Machine-learning estimates, not calculations

Task: estimate the ML-predicted DFT-HSE06 result for Cu at an interstitial site adjacent to Li at an interstitial site (Cu_i–Li_i) in monoclinic hafnium oxide (remark: shallow levels aren't counted).
Answer: (+2/0) transition level above the valence band 4.52 eV